Estimates from a network trained on simulations for materials that may not exist

ML-r2SCAN+rVV10 with HSE06 band edges run on BiInS3 (P21/m), Te on Bi's site, in the growth that favours it most (remark: further charges may be stable) finished: formation energy with the Fermi level at midgap = 0.37 eV
ML-r2SCAN+rVV10 with HSE06 band edges run on CsGaTe2 (I-42d), Ga vacancy, in the growth that favours it most (remark: further charges may be stable) finished: formation energy with the Fermi level at midgap = 1.15 eV
an ML model of the study of a defect (r2SCAN, against HSE06's band edges) run on ZnP₂ (P2₁/c), Sn_P center (remark: further charges may be stable) finished: defect formation energy at mid-gap under the most favorable growth conditions = 1.37 eV
ML-r2SCAN+rVV10 with HSE06 band edges run on SrPTe₃ (P2₁/c), C_P center, in the growth limit that most favours this defect (remark: further charges may be stable) finished: formation energy with the Fermi level at midgap = 2.19 eV
an ML model of the study of a defect (r2SCAN, against HSE06's band edges, with one trapped carrier's self-interaction removed) run on LaAgO₂ (R3̄m), Sr_La center (remark: further charges may be stable) finished: defect formation energy at mid-gap under the most favorable growth conditions = 0.09 eV
ML-r2SCAN+rVV10 with HSE06 band edges run on KLiTe (Pnma), interstitial K, in the growth that favours it most (remark: further charges may be stable) finished: formation energy with the Fermi level at midgap = 1.18 eV
an ML model of the study of a defect (r2SCAN+rVV10, against HSE06's band edges) run on Ag₂CdSiSe₃S (Cm), Sc_Si center (remark: further charges may be stable) finished: defect formation energy at mid-gap under the most favorable growth conditions = 1.07 eV
an ML model of the study of a defect (r2SCAN, against HSE06's band edges) run on inverse spinel MgIn₂O₄ (P4₁22), Ru_Mg center (remark: further charges may be stable) finished: defect formation energy at mid-gap under the most favorable growth conditions = -0.75 eV
an ML model of the study of a defect (r2SCAN+rVV10, against HSE06's band edges, with one trapped carrier's self-interaction removed) run on GeP₂N₄ (Pna2₁), Si_P center (remark: further charges may be stable) finished: defect formation energy at mid-gap under the most favorable growth conditions = 0.41 eV
ML-r2SCAN+rVV10 with HSE06 band edges run on CuGaTeS (Cc), Si_Ga center, in the growth limit that most favours this defect (remark: further charges may be stable) finished: formation energy with the Fermi level at midgap = 0.91 eV
ML-r2SCAN with HSE06 band edges run on CaHfO₃ (R3̄c), Rh_Ca center, in the growth limit that most favours this defect (remark: further charges may be stable) finished: formation energy with the Fermi level at midgap = 1.29 eV
ML-r2SCAN+rVV10 with HSE06 band edges run on Li4HgAs2 (R-3m), Bi on As's site, in the growth that favours it most (remark: further charges may be stable) finished: formation energy with the Fermi level at midgap = 0.46 eV
ML-r2SCAN+rVV10 with HSE06 band edges run on MgCd₃Se₄ (P4̄3m), Vac_Mg center, in the growth limit that most favours this defect (remark: further charges may be stable) finished: formation energy with the Fermi level at midgap = 1.83 eV
ML-r2SCAN with HSE06 band edges run on BaZnAs₂O₇ (P1̄), Vac_O center, in the growth limit that most favours this defect (remark: further charges may be stable) finished: formation energy with the Fermi level at midgap = 0.73 eV
ML-r2SCAN+rVV10 with HSE06 band edges run on Mg₂Sn₂As₃P (C2), Li_Mg center, in the growth limit that most favours this defect (remark: further charges may be stable) finished: formation energy with the Fermi level at midgap = 0.75 eV
ML-r2SCAN+rVV10 with HSE06 band edges run on AgGaSi₂As₄ (I4̄), Vac_As center, in the growth limit that most favours this defect (remark: further charges may be stable) finished: formation energy with the Fermi level at midgap = 1.92 eV